Machine-learning estimates, not calculations

Task: estimate the ML-estimated HSE06 result for a nearest-neighbor pair of an extra, interstitial H atom and a F_i interstitial in zinc-blende ZnS.
Answer: neutral-state association energy 3.33 eV

Q: What does estimated r2SCAN give for diffusing Ru interstitials in charge state +2 in HfO2 (Pca21) (polar orthorhombic)?
A: The migration enthalpy is 3.21 eV.

Q: What does estimated r2SCAN give for Cd(C) diffusing via V(C) in TiC (rock-salt)?
A: The long-range migration barrier is 4.48 eV.

Task: estimate the surrogate HSE06 result for a complex of Cl at a N site and a Li interstitial in h-BN.
Answer: pair binding energy for a Fermi level at the conduction band's bottom 2.49 eV

Q: What does surrogate HSE06 give for a vacancy on the Ge sublattice directly beside a single Ni atom replacing Ge in rutile GeO2 (remark: shallow levels aren't counted)?
A: The transition level for -4/-5 relative to the VBM is 2.8 eV.

Q: What does ML-estimated HSE06 give for a complex of S on the C site and a F atom at an interstitial site in diamond?
A: The energy released by the reaction S_C(0) + F_i(-1) → S_C–F_i(-1) is 1.03 eV.

Q: What does ML-predicted DFT-HSE06 give for a beryllium substitutional paired with a vanadium substitutional in diamond-cubic germanium?
A: The E_bind (positive means attraction) for Be_Ge′′ + vanadium_Ge• -> (Be_Ge-vanadium_Ge)′ is 0.74 eV.

Q: What does estimated HSE06 give for an interstitial Co atom in the first coordination shell of Cu occupying one Zn site in zinc-blende ZnSe (F-43m) (remark: shallow levels aren't counted)?
A: The +1/0 thermodynamic level (from VBM) is 0.69 eV.